# Surrogate-model predictions (not simulated directly)

When tetragonal CsIn2AlS4 in I-4, #82 is calculated with ML-DFT (r2SCAN), the static dielectric constant is 11.6.
When melt-quenched amorphous Zn0.54Si0.46O1.46 is calculated with ML-r²SCAN+rVV10 (remark: a learned potential made the glass), the density is 3.74 g/cm³.
When the (100) face of orthorhombic Cu2ZnO3 in Cmc21, #36 (from the bulk band edges) is calculated with ML-hybrid DFT (HSE06), the ionization potential is 6.36 eV.
When the interface of GaAs1−xPx (x = 0.0625) with InxGa1−xP (x = 0.1875), (001) orientation, at the in-plane lattice constant of GaAs is calculated with ML-HSE06 + SOC (remark: this method failed a lab check), the hole barrier from the first layer into the second is 0.33 eV.
When a tetragonal WSi2 (101)/orthorhombic Ba2ZnBi2 (110) stack is calculated with ML-r²SCAN+rVV10 (remark: this method failed a lab check), the work of separation is 1.07 J/m².
When NH4CdBP2O8 in P-1 is calculated with ML-DFT (r2SCAN), the shear modulus is 27.0 GPa.
We ran ML-r²SCAN+rVV10 on BL PdC4N2H8O4 (remark: this method failed a lab check) and found that its work of separation is 0.399 J/m².
When the Ag (111)–ML HfS2 interface is calculated with ML-r²SCAN+rVV10 with HSE06 band edges (remark: this method failed a lab check), the electron barrier is 0.24 eV.
When the (101) face of tetragonal SbCoTi2 in P4/mmm, #123 is calculated with ML-DFT (r2SCAN), the surface energy is 1.20 J/m².
When the (100) face of cubic MgAs2 in Pa-3, #205 is calculated with ML-r²SCAN+rVV10, the ionization potential is 4.73 eV.
When the (112) face of tetragonal NiPd2Sn6 in P4bm, #100 is calculated with an ML model of the study of adsorption in HSE06 (starting from r²SCAN's structures), the adsorption energy of CO by HSE06 is -1.12 eV.
We ran ML-hybrid DFT (HSE06) on monoclinic MgScGaTiO6 in P2/m, #10 and found that its electronic permittivity is 3.92.
When the H_O + O_H antisite pair in hexagonal Fe2(HAsO3)3 in P63/m, #176 (charge: 0) is calculated with ML-r²SCAN+U, the energy to exchange two nearby atoms is 2.04 eV.
When the (221) face of orthorhombic Y6Ag5In in Cmmm, #65 is calculated with ML-DFT (PBEsol), the work function is 3.46 eV.
We ran ML-DFT (r2SCAN) on KRa2IO6 in Fm-3m (at 300 K) and found that its isotopically pure lattice thermal conductivity is 1.80 W/(m K).
We ran ML-r²SCAN+rVV10 on BL TaFeTe2 (remark: this method failed a lab check) and found that its work of separation is 0.361 J/m².
When cubic Ge6SiO8 in F-43m, #216 is calculated with ML-DFT (r2SCAN), the electronic permittivity by r2SCAN is 4.22.
We ran ML-DFT (r2SCAN) on CdNi/a-HfO2, with 4.5 O/nm² at the interface (remark: a learned potential made the glass) and found that its unrelaxed work of separation is 2.60 J/m².
We ran ML-DFT (r2SCAN) on melt-quenched amorphous In0.71Sn0.19Si0.1O1.65 (remark: a learned potential made the glass) and found that its static dielectric constant is 14.8.
We ran ML-DFT (r2SCAN) on the (111) face of orthorhombic SnO(SeO4) in Pnna, #52 and found that its ionization potential is 8.02 eV.
When the interface of PbZrxTi1−xO3 (x = 0.5) with BaZrO3, (001) orientation, at the in-plane lattice constant of K0.5Na0.5TaO3 is calculated with an ML model of a dielectric-dependent hybrid + SOC (remark: this method failed a lab check), the electron barrier from the first layer into the second is 0.85 eV.
We ran ML-HSE06 + SOC on ZnS/ZnS0.5625Te0.4375 on ZnS(001) (remark: this method failed a lab check) and found that its electron barrier from the first layer into the second is -0.04 eV.
We ran ML-RPBE on the (112) face of tetragonal TaMnCoSi6 in P4/mmm, #123 and found that its adsorption energy of H by RPBE is -0.24 eV.
We ran ML-r²SCAN+rVV10 with HSE06 band edges on Ga on Ge's site in Ge2SeS in Pmc21 (remark: further charges may be stable) and found that its transition level above valence band (+1/0) is 0.47 eV.